Predictions of a model fitted to DFT for known or invented materials:

Interstitial H in Ca5SnS6 (space group P-3m1) was studied in ML-r2SCAN, against HSE06's band edges, where its deepest defect level measured from the nearest band edge equals 1.12 eV. An arsenic-on-selenium substitution in ordered CuIn₀.₅Al₀.₅Se₀.₅S₁.₅ (space group P1, #1) was studied in ML-r2SCAN, against HSE06's band edges, where its deepest defect level measured from the nearest band edge equals 0.74 eV. Interstitial Na in SiO2 (space group P41212) was studied in ML-r2SCAN, against HSE06's band edges, where its deepest defect level measured from the nearest band edge equals 1.43 eV. Be on Al's site in AlSeBr (space group Pmn21) was studied in ML-r2SCAN+rVV10, against HSE06's band edges, where its deepest defect level measured from the nearest band edge equals 1.17 eV. A cadmium-on-indium substitution in KRbTlInS₄ (space group C2/c, #15) was studied in ML-r2SCAN, against HSE06's band edges, where its deepest defect level measured from the nearest band edge equals 0.96 eV. Within ML-r2SCAN, against HSE06's band edges, interstitial Cl in Ag2CdSiS4 (space group Pmn21) is found to have a deepest defect level measured from the nearest band edge of 0.79 eV. An interstitial hydrogen atom in ordered BeTe₀.₅Se₀.₅ (space group I4̄2d, #122) was studied in ML-r2SCAN, against HSE06's band edges, where its deepest defect level measured from the nearest band edge equals 1.11 eV. Interstitial Cl in Ti(CO3)2 (space group Pa-3) was studied in ML-r2SCAN+rVV10, against HSE06's band edges, where its deepest defect level measured from the nearest band edge equals 1.78 eV. An interstitial magnesium atom in ordered AlSb₀.₇₅As₀.₂₅ (space group I4̄2m, #121) was studied in ML-r2SCAN+rVV10, against HSE06's band edges, where its deepest defect level measured from the nearest band edge equals 0.420 eV. O on S's site in Cd2ZnS3 (space group Imm2) was studied in ML-r2SCAN, against HSE06's band edges, where its deepest defect level measured from the nearest band edge equals 0.320 eV. A phosphorus-on-sulfur substitution in ordered CdTe₀.₂₅Se₀.₂₅S₀.₅ (space group I4̄2m, #121) was studied in ML-r2SCAN+rVV10, against HSE06's band edges, where its deepest defect level measured from the nearest band edge equals 0.50 eV. Within ML-r2SCAN, against HSE06's band edges, an interstitial carbon atom in Cd₃CaO₄ (space group Pm3̄m, #221) is found to have a deepest defect level measured from the nearest band edge of 0.278 eV. Within ML-r2SCAN+rVV10, against HSE06's band edges, a chlorine-on-selenium substitution in In₂SiSe₅ (space group P2₁/c, #14) is found to have a deepest defect level measured from the nearest band edge of 0.400 eV. An interstitial hydrogen atom in MgBeSn₂As₄ (space group I4̄, #82) was studied in ML-r2SCAN+rVV10, against HSE06's band edges, where its deepest defect level measured from the nearest band edge equals 0.393 eV. Within ML-r2SCAN, against HSE06's band edges, Sn on V's site in Bi24V2O41 (space group P222) is found to have a deepest defect level measured from the nearest band edge of 0.63 eV. Within ML-r2SCAN+rVV10, against HSE06's band edges, interstitial H in BiSnI5 (space group C2/m) is found to have a deepest defect level measured from the nearest band edge of 1.04 eV. Within ML-r2SCAN, against HSE06's band edges, interstitial H in Ba3Al3TaSi2O14 (space group P321) is found to have a deepest defect level measured from the nearest band edge of 1.93 eV. Within ML-r2SCAN, against HSE06's band edges, a carbon-on-sulfur substitution in TeSO₄ (space group Cc, #9) is found to have a deepest defect level measured from the nearest band edge of 1.81 eV. A silver-on-bismuth substitution in BiAlO₃ (space group R3c, #161) was studied in ML-r2SCAN, against HSE06's band edges, where its deepest defect level measured from the nearest band edge equals 1.40 eV. A silicon-on-phosphorus substitution in zinc metaphosphate (ZnP₂O₆) (space group C2/c, #15) was studied in ML-r2SCAN+rVV10, against HSE06's band edges, where its deepest defect level measured from the nearest band edge equals 2.04 eV. In on Ge's site in Ca2Ge2As3P (space group C2) was studied in ML-r2SCAN, against HSE06's band edges, where its deepest defect level measured from the nearest band edge equals 0.203 eV. An yttrium-on-sulfur substitution in 2H beta-copper thiocyanate was studied in ML-r2SCAN, against HSE06's band edges, where its deepest defect level measured from the nearest band edge equals 1.46 eV. An interstitial iridium atom in Hf₂ON₂ (space group P1, #1) was studied in ML-r2SCAN, against HSE06's band edges, where its deepest defect level measured from the nearest band edge equals 1.37 eV.